Learned estimates of DFT results for materials that may not exist.

Calculations on the Pd/3C-SiC(001) interface with ML-DFT-r2SCAN yield a γ$_{int}$ of -0.4 J/m2.